Rough figures, taken from calculations and perturbed at random

sapphire (Al$_{2}$O$_{3}$), Be$_{Al}$ by approximate DFT-HSE06 → (1+/0) charge transition level above the VBM 1.22 eV
wurtzite GaN, F$_{i}$-F$_{N}$ complex by approximate DFT-HSE06 (remark: F_i can rearrange into a lower defect) → binding energy for neutral pair from neutral constituents (isolated defects minus complex) 4.18 eV